# Output of a DFT surrogate

Crystal & Symmetry & Theory & Enthalpy of formation [eV/atom] \\
\hline
Ho2Ac(OH)9 & P63/m & ML-r2SCAN & -2.1 \\
RbZr2Cl9 & P2/c & ML-r2SCAN+rVV10 & -2.2 \\
Hf$_{2}$TeCl$_{2}$ & P6$_{3}$/mmc & ML-r2SCAN & -1.4 \\
WPt9Cu2 & P4/mmm & ML-r2SCAN & -0.2 \\